Estimated by a model fitted to DFT

1. Cs$_{2}$P$_{3}$(111) on Cu$_{2}$CdSiTe$_{4}$(001): ML-predicted r²SCAN+rVV10 W$_{sep}$ 0.42 J m⁻²
2. TiGa$_{3}$(112) on BiGaO$_{3}$(010): ML-predicted r²SCAN+rVV10 (remark: this method failed a lab check: work of separation) W$_{sep}$ 0.57 J m⁻²
3. Zr$_{5}$Si$_{3}$(10-10) on CsS(011): ML-predicted r²SCAN+rVV10 (remark: this method failed a lab check: work of separation) W$_{sep}$ 1.86 J m⁻²
4. Fm-3m TbAs(100) on I-42d ZnSnP2(100): ML-predicted r²SCAN+rVV10 (remark: this method failed a lab check: work of separation) W$_{sep}$ 0.66 J m⁻²
5. PtGe$_{2}$(101) on Sc$_{3}$InN(110): ML-predicted r²SCAN+rVV10 W$_{sep}$ 2.58 J m⁻²
6. Rh(110) on LaInO$_{3}$(110): ML-predicted r²SCAN+rVV10 (remark: this method failed a lab check: work of separation) W$_{sep}$ 1.95 J m⁻²
7. RbTbS$_{2}$(10-14) on Ca$_{2}$SiO$_{4}$(010): ML-predicted r²SCAN+rVV10 W$_{sep}$ 0.94 J m⁻²
8. Fm-3m ThN(100) on F-43m ThNiSn(110): ML-predicted r²SCAN+rVV10 (remark: this method failed a lab check: work of separation) W$_{sep}$ 1.79 J m⁻²
9. Li$_{2}$AgSb(100) on ScPtSb(100): ML-predicted r²SCAN+rVV10 W$_{sep}$ 1.77 J m⁻²
10. Na(100) on Mo$_{5}$Si$_{3}$(100): ML-predicted r²SCAN+rVV10 W$_{sep}$ 1.5 J m⁻²
11. BaMgF$_{4}$(010) on BaWO$_{4}$(001): ML-predicted r²SCAN+rVV10 W$_{sep}$ 0.57 J m⁻²
12. TaMoN(001) on BAs(100): ML-predicted r²SCAN+rVV10 (remark: this method failed a lab check: work of separation) W$_{sep}$ 1.56 J m⁻²